Surrogate-model predictions

ML-predicted DFT-r2SCAN run on 3C-silicon carbide, diffusion of the O_C-V_C complex, net charge 0 finished: migration barrier = 4.22 eV
ML-predicted DFT-HSE06 run on monoclinic zirconia, interstitial Cu diffusion, net charge 0 finished: migration barrier = 1.78 eV